Ga3 O22 Ta3 Ti6 (P1, no. 1) by ML-HSE06 hybrid DFT -> high-frequency dielectric constant 5.00
Cu2 Ge1 Mo1 O6(012) surface (P2_1/m, no. 11), from the bulk band edges by ML-HSE06 hybrid DFT -> VBM depth below vacuum 6.59 eV
non-crystalline Se0.67Sb0.21Ge0.12 by ML-r²SCAN with HSE06's shift (remark: a learned potential made the glass; this method failed a lab check) -> estimated Tauc bandgap Eg 1.55 eV
crystalline YZrN2/a-ZrO2 gate stack by ML-r2SCAN meta-GGA (remark: a learned potential made the glass; this method failed a lab check) -> effective gate work function φm,eff 3.41 eV
non-crystalline Te0.74P0.17Se0.09 by ML-r²SCAN with HSE06's shift (remark: a learned potential made the glass; this method failed a lab check) -> estimated Tauc bandgap Eg 0.54 eV
Mo(110) deposited on cubic perovskite-structured SrVO3(110) by ML-r²SCAN+rVV10 (remark: this method failed a lab check) -> work of separation 2.30 J/m2
CsLaGeO4 (P-1) by ML-r2SCAN meta-GGA -> K0 48.6 GPa
cubic C(100)/tetragonal MgSiAs2(100) interface by ML-r²SCAN+rVV10 (remark: this method failed a lab check) -> work of separation 2.90 J/m2
non-crystalline Te0.58Si0.28In0.14 by ML-r²SCAN+rVV10 (remark: a learned potential made the glass) -> density 4.68 g/cm3
Ge3 In2 Sb2 (Pc, no. 7) by ML-r2SCAN meta-GGA -> modulus of rigidity (G) 29.2 GPa
Bi2Al4O9 (Pbam), Ni on Bi's site by ML-r²SCAN with HSE06 band edges (remark: further charges may be stable) -> (+1/0) thermodynamic transition level above the valence band edge 0.52 eV
Dy2 P3 Sc1 (C2/m, no. 12), temperature: 300 by ML-r2SCAN meta-GGA -> average lattice thermal conductivity κL at 300 K without isotope scattering (Boltzmann transport equation, r2SCAN) 12.4 W/mK